Machine-learning estimates, not calculations

According to surrogate r²SCAN+rVV10, P21/m TaS3(10-1) on P63/mmc MnAs(10-11) has a work of separation (WoS) of 0.71 J m-2.

At the surrogate r²SCAN+rVV10 level, NbP(101) [I4$_{1}$md] deposited on YOF(01$\bar{1}$2) [R$\bar{3}$m] (remark: this method failed a lab check: work of separation) shows a work of separation (WoS) of 0.92 J m-2.

According to surrogate r²SCAN+rVV10, P4/nmm TaMoN(001) on Pmn21 AgCu2PS4(010) (remark: this method failed a lab check: work of separation) has a work of separation (WoS) of 1.08 J m-2.

According to surrogate r²SCAN+rVV10, MnPt(110) [P4/mmm] deposited on GeO$_{2}$(110) [P4$_{2}$/mnm] (remark: this method failed a lab check: work of separation) has a work of separation (WoS) of 1.31 J m-2.

According to surrogate r²SCAN+rVV10, Ni$_{3}$S$_{2}$(10$\bar{1}$1) [R32] deposited on Mg$_{3}$NF$_{3}$(100) [Pm$\bar{3}$m] (remark: this method failed a lab check: work of separation) has a work of separation (WoS) of 1.43 J m-2.